Ta5N6(10-10)/hexagonal CdS(0001)A / ML-r2SCAN+rVV10 (remark: this method failed a lab check) / ideal work of separation (W_sep): 2.25 J/m2
crystalline Hf3TaN4 on amorphous ZrO2 with 7 O/nm² between them / ML-r²SCAN (remark: a learned potential made the glass; this method failed a lab check) / gate electrode EWF: 3.97 eV
BaMnF6 (R-3m), (10-10) slab, from the bulk band edges / ML-r2SCAN+U / E_vac − E_VBM: 9.39 eV
AuAl2/Cd2SeTe(110) Schottky contact / ML-r²SCAN / γ_int: 0.70 J/m2